Learned estimates of DFT results for materials that may not exist

ML-r²SCAN+U and HSE06 predicts that Tl3AsF6 in R-3m has a high-frequency relative permittivity of 3.4.
ML-r²SCAN+rVV10 with HSE06 band edges predicts that hexagonal GaS(0001) on a cubic InP(111)A substrate, lattice match 2 has a valence-band offset (film minus the substrate) of -1.5 eV.